Surrogate-model predictions

| formula | symmetry | system | method | result |
|---|---|---|---|---|
| 2H-moly disulfide | P6₃/mmc | Cl-F pair (Cl(S)–F(S)) | ML-predicted hybrid DFT (HSE06) | binding energy (positive if they attract) (Cl_S(+1) + F_S(0) → Cl_S–F_S(+1)) 0.22 eV |
| rutile germanium(IV) oxide | - | Mn-Ni pair (Mnᵢ–Niᵢ) | estimated hybrid DFT (HSE06) | binding energy (positive if they attract) (between neutral defects) 0.73 eV |
| diamond cubic Si | Fd-3m | interstitial Cl next to interstitial Na | ML-estimated hybrid DFT (HSE06) | binding energy (positive if they attract) (between neutral defects) 0.6 eV |
| monoclinic zirconium(IV) oxide | - | Cl-Be pair (Cl(O)–Beᵢ) | ML-hybrid DFT (HSE06) | binding energy (positive if they attract) (Cl_O(+1) + Be_i(0) → Cl_O–Be_i(+1)) 0.24 eV |
| HfZrO4 | Pc | C on Hf's site next to interstitial Cu, an ordered alloy | estimated hybrid DFT (HSE06) | binding energy (positive if they attract) (C_Hf(-4) + Cu_i(-1) → C_Hf–Cu_i(-5)) 2.24 eV |
| rutile tin(IV) oxide | - | As-O pair (As(Sn)–O(Sn)) | estimated hybrid DFT (HSE06) | binding energy (positive if they attract) (As_Sn(+1) + O_Sn(+2) → As_Sn–O_Sn(+3)) 0.1 eV |
| zinc-blende GaAs | F-43m | O on As's site next to O on As's site | surrogate hybrid DFT (HSE06) | binding energy (positive if they attract) (Fermi level at the conduction band's bottom) 0.4 eV |
| monoclinic gallium sesquioxide | - | P-Li pair (P(Ga)–Liᵢ) | ML-predicted hybrid DFT (HSE06) | binding energy (positive if they attract) (P_Ga(0) + Li_i(+1) → P_Ga–Li_i(+1)) 0.38 eV |
| monoclinic InGaZnO₄ (indium gallium zinc oxide) | P2/m | Sr-vacancy pair (Sr(Zn)–Va(Zn)), ordered alloy phase | estimated hybrid DFT (HSE06) | binding energy (positive if they attract) (Sr_Zn(0) + v_Zn(-2) → Sr_Zn–v_Zn(-2)) 0.45 eV |
| baddeleyite-type hafnium(IV) oxide | - | Nb-Ta pair (Nb(Hf)–Ta(Hf)) | ML-estimated hybrid DFT (HSE06) | binding energy (positive if they attract) (Nb_Hf(-1) + Ta_Hf(-1) → Nb_Hf–Ta_Hf(-2)) -0.07 eV |
| GaN (gallium mononitride) | - | vacancy-Ni pair (Va(N)–Niᵢ) | ML-hybrid DFT (HSE06) | binding energy (positive if they attract) (v_N(0) + Ni_i(0) → v_N–Ni_i(0)) 1.54 eV |
| alpha-quartz SiO2 | P3221 | Fe on Si's site next to N on O's site | ML-hybrid DFT (HSE06) | binding energy (positive if they attract) (Fermi level at mid-gap) 0.18 eV |
| 3C-SiC | F-43m | Be on Si's site next to interstitial vanadium (V, which isn't a vacancy) | ML-hybrid DFT (HSE06) | binding energy (positive if they attract) (between neutral defects) 5.18 eV |
| c-diindium trioxide | - | Te-Ti pair (Te(O)–Ti(In)) | estimated hybrid DFT (HSE06) | binding energy (positive if they attract) (Te_O(+6) + Ti_In(+1) → Te_O–Ti_In(+7)) -0.86 eV |
| h-BN | P63/mmc | In on B's site next to interstitial F | surrogate hybrid DFT (HSE06) | binding energy (positive if they attract) (In_B(0) + F_i(0) → In_B–F_i(0)) 1.74 eV |
| sapphire (aluminum(III) oxide) | - | Ag-Te pair (Ag(Al)–Te(O)) | ML-predicted hybrid DFT (HSE06) | binding energy (positive if they attract) (Ag_Al(-2) + Te_O(0) → Ag_Al–Te_O(-2)) 0.71 eV |